Crystal, Space group, Method, Reflectance (550 nm) [%]
SrNi₂ISb, "P2₁/m, No. 11", ML-DFT-r2SCAN, 34.1
Au5ZnIn, Cmcm, ML-DFT-r2SCAN, 71.7
Pd₅CuCo₃, "P6̄2m, No. 189", ML-DFT-r2SCAN, 64.7
SrPd₇Ge₂Si₂, "C2/m, No. 12", ML-DFT-r2SCAN, 53.2
ordered Hf₀.₇₅Zr₀.₂₅Zn₅, "Fmm2, No. 42", ML-DFT-r2SCAN, 53.4
YRhMg₂, "R3̄m, No. 166", ML-DFT-r2SCAN, 53.4
YbGa₅, "I4/mmm, No. 139", ML-DFT-r2SCAN, 60.3
Ba4GaAgSb2Pt2, P-6, ML-r2SCAN+rVV10, 40.8
Sc4IrAg3, P4/mmm, ML-DFT-r2SCAN, 35.7
YZrNi2P2, P63/mmc, ML-DFT-r2SCAN, 40.2
MgTi₃In₉S₁₈, "I4/mmm, No. 139", ML-DFT-r2SCAN, 23.7
Zr6Sn6BiSb2Pb3, Amm2, ML-DFT-r2SCAN, 54.5
Mn5Fe3CuSbAs4, P-42m, ML-DFT-r2SCAN, 46.4
Sr24Al8Ga3Ag, R3m, ML-DFT-r2SCAN, 55.0
Hf₃TaGe₈, "C2/m, No. 12", ML-DFT-r2SCAN, 56.9
RhGeO, P4/nmm, ML-DFT-r2SCAN, 42.6
Y₆Zn₇Bi₈Pd₇, "P6̄m2, No. 187", ML-DFT-r2SCAN, 52.8
Sc₂Ir₄Ga₃Ge, "P4̄m2, No. 115", ML-DFT-r2SCAN, 53.4
Y₂SbO, "Pmmn, No. 59", ML-DFT-r2SCAN, 31.5
Zr₄InNi₃Se₂S₄, "P4/mmm, No. 123", ML-DFT-r2SCAN, 40.5
TiZn₂Pt₉, "P4/mmm, No. 123", ML-DFT-r2SCAN, 67.0
Ca3Au4Ge4, Immm, ML-DFT-r2SCAN, 44.6
HfMnRh₂, "Pmmm, No. 47", ML-DFT-r2SCAN, 50.3
BaCu2Ga, R3m, ML-DFT-r2SCAN, 59.9
Sr₈Sn₂Ge, "C2/m, No. 12", ML-DFT-r2SCAN, 45.1
MgSbN, "Cm, No. 8", ML-r2SCAN+rVV10, 44.3
Rh₄IrPt₅, "P1̄, No. 2", ML-DFT-r2SCAN, 79.2
La4Sc3In3Cu2, P-4, ML-DFT-r2SCAN, 55.0
La₂V₂Al₂C, "I4/mmm, No. 139", ML-DFT-r2SCAN, 51.4
TcCu3Au4, C2/m, ML-DFT-r2SCAN, 66.1
Mg₄Pd₃In, "P4/mmm, No. 123", ML-DFT-r2SCAN, 69.8
Sb₄Ni₃, "R3, No. 146", ML-DFT-r2SCAN, 63.0